The following values are all machine-learning estimates of the named functional's results, rather than calculations or measurements. Some random noise has been added.

The neutral binding energy (referenced to the two isolated neutral defects, positive if pairing is favoured) obtained with ML-HSE06 for the 1NN complex of the Nb_Zn substitutional defect with one Cl atom in place of a host Te atom in ZnTe (F-43m) is 0.7 eV.
Entry for Si containing a single C interstitial attached to the dopant-decorated vacancy C3V (remark: all defects neutral): ML-HSE06 interstitial trapping energy = 2.4 eV.
Method: ML-HSE06; property: pair binding energy (energy of the isolated neutral defects minus that of the neutral pair); structure: one Si atom in place of a host Ga atom next to an interstitial Ta atom in zinc-blende GaP; value: 0.6 eV.
The ML-r2SCAN result for the segregation energy (minimum dopant energy over interface sites minus its energy within the semiconductor) of the N_i defect at the junction of Rh2Si (Co2Si type) and Si(111) (remark: an idealized interface) is -2.0 eV.
